Estimates for ideal, clean interfaces

Compound & Theory & Remark & Interfacial work of separation [J/m^2] \\
\hline
antifluorite-structured sodium oxide (110) with an yttrium(0001) overlayer & ML-predicted r2SCAN+rVV10 & this method failed a lab check: a work of adhesion's change between two substrates & 1.54 \\